Properties predicted by machine learning for possibly hypothetical materials (not first-principles results)

[ML-DFT (r2SCAN)] Te in an hcp Co matrix (T = 700 K): ΔG_seg (bulk → GB) = -0.76 eV
[ML-hybrid DFT (HSE06)] Ag2InNbSe4 (102) surface in I-42m, from the bulk band edges: ionization energy = 5.60 eV